# Estimates from a network trained on simulations for real and hypothetical materials

With ML-r²SCAN+U, we obtain for Mn3SrO4 (I-42m) an incompressibility of 103 GPa.
With ML-HSE06, we obtain for Ta3AlO9 (P21/m) a high-frequency dielectric constant of 4.07.
Calculations on a BiMo gate on SiO2 with ML-r²SCAN (remark: a learned potential made the glass; this method failed a lab check) yield a Φm,eff of 4.04 eV.
Calculations on AlN(10-10) with a V3Ge overlayer with ML-r²SCAN with HSE06 band edges (remark: this method failed a lab check) yield a ΦBn of 2.46 eV.
Calculations on In0.625Al0.0625Ga0.3125As/In0.9375Ga0.0625As0.5P0.5 on InP(001) with ML-HSE06 + spin-orbit coupling (remark: this method failed a lab check) yield a valence band lineup (first layer measured from the second layer) of 0.14 eV.
With ML-HSE06, we obtain for Ni3O9Se2 (Cmcm) a high-frequency dielectric constant of 3.44.
With ML-r²SCAN+rVV10, we obtain for hexagonal ZnO(11-20) with a monoclinic Nb2O5(100) overlayer (remark: this method failed a lab check) a work of separation per unit area of 1.94 J/m^2.
With ML-HSE06 + spin-orbit coupling, we obtain for the interface of In0.25Al0.75As0.75Sb0.25 with Zn0.625Mg0.375Se0.75Te0.25 on a (001) InP substrate (remark: this method failed a lab check) a conduction band lineup (second layer measured from the first layer) of -0.21 eV.